compound	symmetry	theory	bulk elastic modulus [GPa]
Mo$_{3}$Ge$_{2}$Si$_{4}$	Immm	ML-r²SCAN	210
ScRuGe$_{2}$	Pbam	ML-r²SCAN	144
Mn$_{2}$Ni$_{3}$Ir$_{18}$Pt$_{12}$	Immm	ML-r²SCAN	301
Sc3NiAl2	P4/mmm	ML-r²SCAN	90